Estimates, from a fitted model

For each compound: ML-estimated band gap [electron volts]; ML-estimated melting point [K]; ML-estimated Debye temperature [K]
Mg4Bi3 = 0.09, 976, 166
Cd3Te2Cl2 = 2.57, 908, 150
Cs0.25Ag0.75SnI3 (space group Pnma, orthorhombic) = 1.69, 611, 116
Ba3S16Se4V2 = 1.55, 935, 208
NaPrSe2 = 2.76, 1627, 237
RbTe0.96Se0.04 = 1.41, 924, 139
WO2(NO3)2 = 3.90, 501, 241
Cd0.7Zn0.3O = 2.61, 1583, 335
NiMnTe0.95S0.05O6 = 1.65, 1349, 527
B0.99C0.01N = 6.06, 1942, 1597
RbAl0.15Au0.85I3 = 1.32, 635, 96.2
Ca2Mg0.98Be0.02P2 = 2.08, 1624, 410
DyMgB5O10 = 7.57, 1419, 720
Li0.9I2.1N = 2.13, 465, 129
ErScS3 = 2.15, 1728, 316
MgAgPS3 = 2.86, 1056, 264
BeHg2CdSe4 (space group I-42m, tetragonal) = 1.09, 1159, 186
ZnTlCl3 = 4.52, 556, 154
LaSbBi2O6 (space group Pnma, orthorhombic) = 2.52, 1335, 261
CsNa5Te3 = 2.53, 1113, 176
LiNb0.27Mn1.73O4 = 1.24, 1520, 507
HgBrF = 2.97, 599, 136
As9Cd5S18 = 2.17, 767, 205
Sr2Ru2S3O2 = 0.45, 1516, 286
K6Cr2O10 (space group P-62c) = 2.36, 955, 277
AgSn0.2Sb0.8Se2 = 0.79, 877, 181
Sr2DyNb0.9Sb0.1O6 = 3.76, 2622, 447
KPrMo2O8 = 3.79, 1430, 311
NaCdBO3 = 4.04, 1363, 381
TlTa2AsS10 = 1.76, 962, 192
K0.8Rb0.2Ni0.96Sb = 0.29, 1053, 184
Ca4S3O4 = 2.88, 1275, 382